LaSF (space group I-43m) by ML-DFT-r2SCAN => zero-point energy 36.6 meV per atom
Ag4O5Te (space group I4/m, #87) by ML-DFT-r2SCAN => zero-point energy 46.9 meV per atom
K7NiF12 (space group R-3) by ML-r2SCAN+U => zero-point energy 40.3 meV per atom
Zn3TeO6 (trizinc tellurate) (space group R-3, #148) by ML-DFT-r2SCAN => zero-point energy 64.7 meV per atom
Hg3Te2 (mercury telluride) (space group P4/n, #85) by ML-r2SCAN+rVV10 => zero-point energy 13.4 meV per atom
RbNaBr2 (rubidium sodium bromide) (space group Cmcm, #63) by ML-r2SCAN+rVV10 => zero-point energy 17.8 meV per atom
Cs2HfBr6 (cesium hexabromohafnate) (space group Fm-3m, #225) by ML-r2SCAN+rVV10 => zero-point energy 17.2 meV per atom
BaH3N3Si (space group P-1, #2) by ML-DFT-r2SCAN => zero-point energy 165 meV per atom